The numbers that follow are not calculations or measurements: all are machine-learned estimates of what the specified method would give. Some random noise has been added.

In ML-estimated r²SCAN, the minimum segregation energy (interface minus semiconductor interior, at the most favourable site) associated with interstitial boron at the interface of Pb on Si(001) (remark: an idealized interface) is -1.48 eV.
The ML-estimated HSE result for the pairing energy (energy released on pairing) for neutral pair from neutral constituents of the Cl_{Ge}-Te_{Ge} complex in diamond-cubic Ge (Fd-3m) is 1.9 eV.
According to ML-estimated r²SCAN, the interface segregation energy (referenced to the dopant inside the semiconductor, negative if the best interface site attracts it) for cobalt at an interstitial site at the boundary between Ge(110) and a film of La₂Ni₃ (remark: an idealized interface) equals -2.4 eV.
Estimated binding energy E_b (neutral pair from neutral constituents, energy cost of separating the pair) for the Ge_Sn-Zr_i associate in α-SnO (ML-estimated HSE): 0.3 eV.
The ML-estimated HSE prediction for the binding energy (positive if they attract) (between neutral defects) of a vacancy of Ti next to Ga on Ti's site in rutile TiO2 (P42/mnm) is -1.30 eV.
Note on a vacancy of Y next to Ti on Y's site in cubic Y2O3 (Ia-3): association energy for neutral defects (energy cost of separating the pair) with ML-estimated HSE is 4.4 eV.
For elemental silicon-I containing the sodium interstitial attached to the vacancy-centred Sb3V cluster, ML-estimated HSE gives the trapping energy (energy released when the neutral cluster binds one more neutral interstitial) as about 1.5 eV.
The segregation energy (negative when the best interface site is more stable than a site inside the semiconductor) that ML-estimated r²SCAN assigns to NbGe₂ on Si(110) with a single copper interstitial at the interface (remark: an idealized interface) is -2.3 eV.
Within the ML-estimated r²SCAN approximation, the solute segregation energy (energy with the dopant at its preferred interface site less that with it in the semiconductor) for the YS/Si(111) heterointerface hosting the zirconium interstitial (remark: an idealized interface) takes the value -2.6 eV.
